* CuLi5O2S in P4/mmm: ML-DFT-r2SCAN mean polar LO phonon energy 54.3 meV